These calculated values have been blurred a little, so none is exact

Q: What does approximate HSE06 give for the 1NN complex of one Si atom in place of a host Al atom with a vacant O site in θ-Al2O3 (remark: Si_Al–v_O(+3) has rearranged away from the named sites)?
A: The ε(+3/+1) measured down from the conduction band edge is 3.91 eV.

Task: estimate the approximate HSE06 result for Be on Si's site next to Mg on Si's site in 4H-SiC in P63mc (remark: at or just beyond a band edge in HSE06).
Answer: distance of the +1/0 level below the conduction band 2.89 eV

Task: estimate the approximate HSE06 result for P substituting for Si beside B in place of one Si atom in HfSiO4 in I41/amd (remark: some electrons of B_Si–P_Si(-4) may be the host's own; B_Si–P_Si(-4) may not be converged).
Answer: distance of the -2/-4 level below the conduction band 0.81 eV

Q: What does approximate HSE06 give for scandium on the hafnium site next to yttrium replacing a hafnium atom in Hf0.5Zr0.5O2 in hafnia's polar orthorhombic form, with Hf and Zr in alternate (001) planes (remark: the host may rearrange around Sc_Hf–Y_Hf(+2); the host may rearrange around Sc_Hf–Y_Hf(+1))?
A: The transition level below conduction band (+2/+1) is 4.56 eV.

Q: What does approximate HSE06 give for substitutional F on the O site paired with the Mg-on-Sc substitution at nearest-neighbour distance in cubic Sc2O3?
A: The depth of the +1/0 level below the CBM is 5.24 eV.

Task: estimate the approximate HSE06 result for a nearest-neighbor pair of P on the C site and N on the C site in diamond.
Answer: CBM-referenced depth of ε(+2/+1) 3.09 eV

Task: estimate the approximate HSE06 result for the C_N-V_O complex in orthorhombic Si2N2O.
Answer: depth of the 0/-1 level below the CBM 4.04 eV

Q: What does approximate HSE06 give for one C atom in place of a host O atom paired with one La atom in place of a host Zr atom at nearest-neighbour distance in monoclinic ZrO2 in P21/c?
A: The -1/-3 thermodynamic level below the CBM is 1.66 eV.

Task: estimate the approximate HSE06 result for a nearest-neighbor pair of a Li interstitial and S in place of one O atom in monoclinic HfO2 (remark: some electrons of S_O–Li_i(0) may be the host's own; some electrons of S_O–Li_i(-1) may be the host's own; a level of S_O–Li_i may be missing).
Answer: energy of the 0/-1 transition below the conduction band bottom 1 eV